Estimates for ideal, clean interfaces

formula; functional; remark; ideal work of separation [J m⁻²]
HfMo₂(100) (Fd-3m) deposited on SrO₂(001) (I4/mmm); estimated r2SCAN+rVV10; this method failed a lab check: work of separation; 4.8
La(111) in contact with ζ-Fe2N-structured Mo₂C(110); estimated r2SCAN+rVV10; this method has passed no lab check, and failed one on pairs that react; 3.3
Nb(111) (Im-3m) deposited on ZrB₁₂(111) (Fm-3m); estimated r2SCAN+rVV10; -; 5.4
K₃P(10-10) (P6₃/mmc) deposited on Ba₃As₂O₈(0001) (R-3m); estimated r2SCAN+rVV10; -; 0.8
Ta(110) (Im-3m) deposited on HfH₂(101) (I4/mmm); estimated r2SCAN+rVV10; -; 3.8
Ce(111) in contact with anti-CdI2-structured Nb₂C(0001); estimated r2SCAN+rVV10; this method has passed no lab check, and failed one on pairs that react; 3.3
PtCoO₂(01-12) (R-3m) deposited on Cu₂SnTe₃(010) (Imm2); estimated r2SCAN+rVV10; -; 1.2
MgO(100) (Fm-3m) deposited on PbSe(110) (Fm-3m); estimated r2SCAN+rVV10; -; 0.5
Be(0001) in contact with N-terminated antiperovskite-structured Ti₃AlN(001); estimated r2SCAN+rVV10; this method has passed no lab check, and failed one on pairs that react; 2.8
Pm-3n Nb3Au(100) on Fm-3m TaC(100); estimated r2SCAN+rVV10; -; 3
F-43m ZnTe(110) on P21/m ZrSe3(001); estimated r2SCAN+rVV10; -; 0.2
P-62m Pt2Ge(10-10) on P-3m1 TiS2(0001); estimated r2SCAN+rVV10; this method failed a lab check: work of separation; 1
P63/mmc Tb(10-10) on P63/mmc Ti2GaN(0001); estimated r2SCAN+rVV10; -; 2.9
Sc₂O₂S(0001) (P6₃/mmc) deposited on YSF(0001) (P6₃/mmc); estimated r2SCAN+rVV10; -; 0.8
Pt3Sn(111) on SnO(001) (litharge structure); estimated r2SCAN+rVV10; this method failed a lab check: a work of adhesion's change between two substrates; 1.5
YB₁₂(110) (Fm-3m) deposited on CaMg₂Sb₂(10-11) (P-3m1); estimated r2SCAN+rVV10; this method failed a lab check: work of separation; 1.6